Values estimated by a neural network for possibly hypothetical materials.

CrLa3O6 [Cmc21], at a temperature of 300 K by ML-r2SCAN+U -> lattice thermal conductivity κ_pure of isotopically pure material 2.78 W/(m K)
SnGe19Si12 [I-43m], interstitial Ge by ML-r2SCAN with HSE06 band edges (remark: further charges may be stable) -> transition level ε(+/0) measured from the VBM 0.56 eV
Al0.3125Ga0.6875As0.625Sb0.375/In0.75Al0.1875Ga0.0625As heterojunction (substrate: GaAs(001)) by ML-HSE06 with spin–orbit coupling (remark: this method failed a lab check) -> VBO (Al0.3125Ga0.6875As0.625Sb0.375 relative to In0.75Al0.1875Ga0.0625As) 0.25 eV
SrC2 [Cmmm] by ML-r2SCAN meta-GGA -> r2SCAN-calculated ε_inf 3.64
C12H13NOGe [P21] by ML-HSE06 hybrid DFT -> predicted energy gap 4.26 eV
ZnS(110) [F-43m]/NaBr(100) [Fm-3m] heterojunction by ML-r2SCAN+rVV10 with HSE06 band edges -> VBO (ZnS relative to NaBr) 0.89 eV
FeTmSi [Pnma], neutral Tm vacancy, at the Tm-rich extreme by ML-r2SCAN meta-GGA -> formation energy E_f 3.36 eV
Rh3Mg(221) surface [Pm-3m] by ML-r2SCAN meta-GGA -> workfunction 4.38 eV
C21H17AsO(100) surface [P21], from the bulk band edges by ML-r2SCAN+rVV10 -> VBM depth below vacuum 5.18 eV
WSi2(110)/monolayer MoS2 contact by ML-r2SCAN+rVV10 with HSE06 band edges (remark: this method failed a lab check) -> barrier height ΦBn 0.50 eV
Mn2ErGe2(112) surface [I4/mmm] by ML-r2SCAN+rVV10 -> workfunction 4.30 eV
InAs1−xPx (x = 0.125)/Al0.6875Ga0.3125As0.75Sb0.25 heterojunction (substrate: AlAs0.5625Sb0.4375(110)) by ML-HSE06 with spin–orbit coupling (remark: this method failed a lab check) -> VBO (InAs0.875P0.125 relative to Al0.6875Ga0.3125As0.75Sb0.25) 0.15 eV